MgCdSn4S7 (#4) by ML-B3LYP → ion-clamped dielectric constant 7.86